A machine-learned model estimated all of the following values to approximate the stated functional; they are not calculations or measurements. Some random noise has been added.

Note that the surrogate r2SCAN relaxed work of separation (impurity left on the energetically preferred surface) for an interface holding O at an areal density of 11.6 nm^-2 between Au(111) and PdCoO2(01-12) (delafossite structure) (remark: not checked against measurements) is about 0.1 J/m2.
Modelling a layer of Cu(001) on a substrate of TaN(001) (rock salt structure) with 0.75 ML of F sandwiched between them (remark: this method has passed no lab check, and failed one on pairs that react) with surrogate r2SCAN+rVV10, one finds that the relaxed separation work (lower of the values for leaving the impurity on the film or on the substrate) is 1.2 J/m².
Within the surrogate r2SCAN+rVV10 approximation, the relaxed separation work for LiF(001) (rock salt structure) coated with Sn(100), with an amount of O equivalent to 1/2 ML at the boundary (remark: this method failed a lab check: a work of adhesion's change between two substrates) takes the value 0.2 J/m2.
Note that the surrogate r2SCAN relaxed work of separation (impurity left on the energetically preferred surface) for Ag(111) on tugarinovite-type MoO2(010) with 12.1 atoms/nm² of Mn where the two meet (remark: not checked against measurements) is 2.3 J/m².
Note on the interface between NiAl(110) and rock salt-type VC(001) containing 7.8e14 F atoms per square centimetre (remark: not checked against measurements): film-substrate work of separation (including relaxation, with the impurity remaining on the surface where it is more stable) with surrogate r2SCAN is about 0.4 J/m².
For the Ru(0001)/RuO2(101) (rutile structure) stack with S at a coverage of 0.13 ML between the layers (remark: not checked against measurements), we find the surrogate r2SCAN relaxed work of separation to be 1.2 J/m2.
The surrogate r2SCAN functional places the work of separation (relaxed, with the impurity staying on whichever surface gives the lower energy) for Co(0001) on fluorite-type CaF2(111) with 3.9 N atoms per square nanometre between them (remark: not checked against measurements) at 0.5 J/m².
We report the surrogate r2SCAN relaxed work of separation (impurity left on the energetically preferred surface) for rock salt-type TiC(001) covered first with 2.1 atoms of S per square nanometre and then with Pt3Sn(111) (remark: not checked against measurements) as 1.17 J/m2.
